Estimates from a network trained on simulations for real and hypothetical materials (not simulated directly)

formula & space group & theory & C$_{abs}$/V of a small sphere in water (400–700 nm) [μm²/μm³] \\
\hline
Cu$_{3}$Ru$_{4}$Zr & #139 & ML-r2SCAN & 10.8 \\
AuAg$_{2}$La$_{5}$ & #140 & ML-r2SCAN & 27.9 \\
Sc3Ru2PtGa3 & P-62m & ML-r2SCAN & 14.1 \\
MgPt$_{2}$Li & #62 & ML-r2SCAN & 17.9 \\
PdIr$_{2}$Tl$_{3}$Hf$_{10}$ & #139 & ML-r2SCAN & 13.5 \\
Al$_{5}$InSr$_{5}$ & #187 & ML-r2SCAN & 19.0 \\
Cr$_{3}$Mn$_{7}$Sr$_{2}$Te$_{18}$ & #217 & ML-r2SCAN+rVV10 & 11.1 \\
InNi$_{3}$As & #57 & ML-r2SCAN+rVV10 & 18.7 \\
CrZrBa$_{10}$ & #123 & ML-r2SCAN & 37.6 \\
Pt3NiTi2 & P4/mmm & ML-r2SCAN & 10.1 \\
Mg6Al12Co17Sn3Ru & Pmma & ML-r2SCAN & 17.7 \\
Co$_{4}$Sc$_{3}$ & #71 & ML-r2SCAN & 12.9 \\
Ca2Zn15In2 & R-3m & ML-r2SCAN & 7.72 \\
VAu5 & P4/mmm & ML-r2SCAN & 18.7 \\
Nb2Al2V3Ni4Pt9 & Cmmm & ML-r2SCAN & 9.7 \\
Ni$_{2}$Zr$_{3}$Y$_{2}$ & #12 & ML-r2SCAN & 15.4 \\
PdAg$_{12}$Ga$_{9}$In$_{3}$Y$_{7}$ & #115 & ML-r2SCAN & 20.8 \\
Y5Se5O2 & C2/m & ML-r2SCAN+rVV10 & 2.68 \\
Ta$_{2}$Au$_{3}$Ba$_{3}$ & #63 & ML-r2SCAN & 22.3 \\
Sn$_{2}$RhSc & #63 & ML-r2SCAN & 13.0 \\
InSn$_{3}$Rh$_{4}$Ca$_{2}$ & #115 & ML-r2SCAN & 26.0 \\
Cr$_{2}$SrOS & #63 & ML-r2SCAN & 17.5 \\
AlYCo2 & R-3m & ML-r2SCAN & 17.7 \\
Cu$_{4}$Fe$_{3}$ & #139 & ML-r2SCAN & 18.8 \\
CaY5Au6 & Cmmm & ML-r2SCAN & 33.1 \\
Zn$_{11}$AuV & #12 & ML-r2SCAN & 8.68 \\
Al$_{3}$Cu$_{2}$MgTi$_{2}$Sc & #38 & ML-r2SCAN & 16.7 \\
Pd$_{2}$In$_{2}$Mn$_{3}$Ca$_{4}$ & #166 & ML-r2SCAN & 28.1 \\
PdAuPt$_{4}$ & #11 & ML-r2SCAN & 13.7 \\
CuCdSb & #194 & ML-r2SCAN & 9.8 \\
Al$_{7}$Ca$_{3}$ & #12 & ML-r2SCAN & 12.2 \\
Pd$_{6}$MgAs & #148 & ML-r2SCAN & 17.8 \\